non-crystalline Y₂O₃-HfO₂-Ta₂O₅ (molar ratio 62.6:26.1:11.3) | ML-r2SCAN (remark: a learned potential made the glass) | εs 19.5
non-crystalline Nb₄₀Se₃₁Si₂₉ | ML-r2SCAN (remark: a learned potential made the glass) | εs 16.6